Neither calculated nor measured, every value below is a machine-learned model's estimate of what the named method would find. Some random noise has been added.

We report the surrogate hybrid DFT (HSE06) binding energy (positive if they attract) (between neutral defects) for a C–Zr defect pair (Cᵢ–Zrᵢ) in 2H-WSe₂ (P6₃/mmc, no. 194) as about 2.7 eV.
In this work, the binding energy (positive if they attract) (between neutral defects) for substitutional phosphorus on the oxygen site adjacent to substitutional tungsten on the hafnium site in monoclinic HfO2 at the surrogate hybrid DFT (HSE06) level is 1.6 eV.
With exchange and correlation described by surrogate hybrid DFT (HSE06), the total complex binding energy (summed formation energies of the neutral constituents minus that of the neutral cluster) for a vacancy whose nearest neighbours include one B and one Be in diamond-cubic Ge (Fd-3m) is about 0.6 eV.
The surrogate hybrid DFT (HSE06) result for the trap binding energy (last interstitial only, all species neutral, positive if trapped) of an interstitial ruthenium atom attached to a vacancy whose nearest neighbours include two Si in α-germanium is 4.5 eV.
Property: binding energy for neutral defects (energy released on pairing); system: a scandium-site vacancy next to magnesium substituting for scandium in cubic Sc2O3 (#206); surrogate hybrid DFT (HSE06) value: -1.1 eV.
The surrogate r2SCAN+rVV10 number for the relaxed work of adhesion of the Al (111)/HfSi2 (111) interface with nitrogen at 0.38 monolayer coverage (remark: this method has passed no lab check, and failed one on pairs that react) is 1.4 J/m^2.
For the binding energy (positive if they attract) (between neutral defects) for the Cd(Hf)-N(i) associate in m-HfO2, the surrogate hybrid DFT (HSE06) value is 1.9 eV.
Surrogate hybrid DFT (HSE06) | a Sr(Si)-Scᵢ pair in diamond cubic silicon (Fd-3m, No. 227) | binding energy (positive if they attract) (between neutral defects) | about 3.00 eV
The surrogate hybrid DFT (HSE06) result for the binding energy of the complex for neutral defects (positive = bound) of a pair made of a Mo interstitial and a substitutional Bi dopant in diamond cubic Si (Fd-3m) is about 0.15 eV.
The surrogate hybrid DFT (HSE06) prediction for the binding energy (positive if they attract) (between neutral defects) of the Mo_i–Ti_i pair in Cu2O (Pn-3m, cubic) is about 1.32 eV.
With the surrogate hybrid DFT (HSE06) functional, the interstitial detachment energy (cost of moving the added interstitial far from the cluster, all species neutral) for the complex formed when the Au_i defect joins the Be3V complex in diamond cubic silicon works out to about 4.4 eV.
With surrogate DFT (r2SCAN), the minimum segregation energy (interface minus semiconductor interior, at the most favourable site) for interstitial nitrogen at an interface site in the YPb2/Si (100) stack (remark: an idealized interface) is -3.0 eV.
The capture energy (drop in energy on adding one neutral interstitial to the neutral cluster) for diamond cubic Si (Fd-3m) containing an extra oxygen atom between lattice sites attached to a vacant site bordered by four P in substitutional positions, according to surrogate hybrid DFT (HSE06), is about 0.1 eV.
For the energy of segregation (dopant at the optimal interface site minus dopant in the semiconductor) for the Pt_i defect at the buried interface of TaRh3 (relaxed from COD 1537859)-covered Si (110) (remark: an idealized interface), the surrogate DFT (r2SCAN) value is -1.17 eV.
